Estimates from a network trained on simulations for real and hypothetical materials (not simulated directly):

ML-r2SCAN+rVV10 run on P63/mmc WS2(0001) on Pmn21 Te2SO7(010) (remark: this method failed a lab check) finished: work of separation = 0.14 J/m²
ML-r2SCAN+rVV10 run on P63/mmc Zr2InN(10-10) on Fm-3m NiSi2(110) (remark: this method failed a lab check) finished: work of separation = 1.86 J/m²
ML-r2SCAN+rVV10 run on MnPt(110) on top of Ba2NF(10-14) (remark: this method failed a lab check) finished: work of separation = 1.70 J/m²
ML-r2SCAN+rVV10 run on Pm-3m Mg3NF3(100) on P21/m Zn3Mo2O9(001) (remark: this method failed a lab check) finished: work of separation = 1.27 J/m²
ML-r2SCAN+rVV10 run on Pt3Si(110) on top of PbS(110) (remark: this method failed a lab check) finished: work of separation = 1.47 J/m²
ML-r2SCAN+rVV10 run on P-3m1 MgBr2(0001) on Pnnm OsSb2(101), fit 2 (remark: this method failed a lab check) finished: work of separation = 0.23 J/m²
ML-r2SCAN+rVV10 run on Pm-3m K3OI(100) on F-43m BeTe(110) (remark: this method failed a lab check) finished: work of separation = 0.70 J/m²
ML-r2SCAN+rVV10 run on PdGe(111) on top of Rb2O(110), fit 4 (remark: this method failed a lab check) finished: work of separation = 1.28 J/m²
ML-r2SCAN+rVV10 run on Mo2C(101) on top of Cu(111) (remark: this method failed a lab check) finished: work of separation = 3.47 J/m²
ML-r2SCAN+rVV10 run on CoSi(110) on top of AlAs(100) (remark: this method failed a lab check) finished: work of separation = 1.84 J/m²
ML-r2SCAN+rVV10 run on I-42m Zr3GeO8(101) on Fm-3m Cu(110), fit 3 (remark: this method failed a lab check) finished: work of separation = 1.71 J/m²
ML-r2SCAN+rVV10 run on Mg2Ge(110) on top of Bi2Al4O9(100) (remark: this method failed a lab check) finished: work of separation = 1.31 J/m²
ML-r2SCAN+rVV10 run on RbLaO2(0001) on top of CdF2(111) (remark: this method failed a lab check) finished: work of separation = 0.36 J/m²
ML-r2SCAN+rVV10 run on Dy(10-11) on top of Ca3SnO(110) (remark: this method failed a lab check) finished: work of separation = 1.10 J/m²
ML-r2SCAN+rVV10 run on LaMg3(100) on top of Au2O3(110) (remark: this method failed a lab check) finished: work of separation = 6.36 J/m²
ML-r2SCAN+rVV10 run on CaSe(100) on top of BaNiF6(11-20) (remark: this method failed a lab check) finished: work of separation = 0.94 J/m²
ML-r2SCAN+rVV10 run on P63/mmc PtSn(10-10) on P4/mmm TaRu(101) (remark: this method failed a lab check) finished: work of separation = 2.76 J/m²
ML-r2SCAN+rVV10 run on HfN(100) on top of GeF2(100) (remark: this method failed a lab check) finished: work of separation = 1.59 J/m²
ML-r2SCAN+rVV10 run on Tb(0001) on top of WSe2(0001) (remark: this method failed a lab check) finished: work of separation = 1.28 J/m²
ML-r2SCAN+rVV10 run on P63mc CdS(10-10) on Pm-3m Sc3InN(100) (remark: this method failed a lab check) finished: work of separation = 1.83 J/m²
ML-r2SCAN+rVV10 run on TaB2(10-12) on top of Ge(100) (remark: this method failed a lab check) finished: work of separation = 2.81 J/m²
ML-r2SCAN+rVV10 run on Hf3Al3C5(0001) on top of InGa3N4(010) [wurtzite (11-20)] (remark: this method failed a lab check) finished: work of separation = 2.77 J/m²
ML-r2SCAN+rVV10 run on R-3m CdCN2(01-12) on Fm-3m YH2(111) (remark: this method failed a lab check) finished: work of separation = 1.35 J/m²
ML-r2SCAN+rVV10 run on Ti5Te4(110) on top of ZnF2(100) (remark: this method failed a lab check) finished: work of separation = 0.81 J/m²
ML-r2SCAN+rVV10 run on Fd-3m ZnGa2O4(110) on I4/mcm AgAuF4(101) (remark: this method failed a lab check) finished: work of separation = 1.18 J/m²
ML-r2SCAN+rVV10 run on P6422 TaSi2(10-10) on P4/nmm BaHI(001) (remark: this method failed a lab check) finished: work of separation = 0.66 J/m²
ML-r2SCAN+rVV10 run on Ti(10-10) on top of MnTe(10-12) (remark: this method failed a lab check) finished: work of separation = 2.51 J/m²
ML-r2SCAN+rVV10 run on Ba2NF(01-12) on top of BeSiN2(010) (remark: this method failed a lab check) finished: work of separation = 1.27 J/m²
ML-r2SCAN+rVV10 run on YAg(111) on top of CaCN2(01-12) (remark: this method failed a lab check) finished: work of separation = 0.90 J/m²
ML-r2SCAN+rVV10 run on Co2Al9(001) on top of trigonal SiO2(01-11) (remark: this method failed a lab check) finished: work of separation = 1.81 J/m²
ML-r2SCAN+rVV10 run on P-3m1 Hf2N2S(01-11) on Fd-3m Si(110), fit 4 (remark: this method failed a lab check) finished: work of separation = 1.45 J/m²
ML-r2SCAN+rVV10 run on Nb(110) on top of bcc W(110), fit 4 (remark: this method failed a lab check) finished: work of separation = 5.59 J/m²